Surrogate-model predictions

estimated r2SCAN+rVV10 run on ScAs(100) covered by Ru(0001) finished: work of separation = 2.72 J/m²
estimated r2SCAN+rVV10 run on Au(111) covered by Ru₅Si₃(100) finished: work of separation = 2.96 J/m²
estimated r2SCAN+rVV10 run on CaMoO₄(001) covered by Hf₅Te₄(110) (remark: this method failed a lab check: work of separation) finished: work of separation = 1.05 J/m²
estimated r2SCAN+rVV10 run on BeO₂H₂(011) covered by TaN(112̄0) (P6̄2m) (remark: this method failed a lab check: work of separation) finished: work of separation = 0.47 J/m²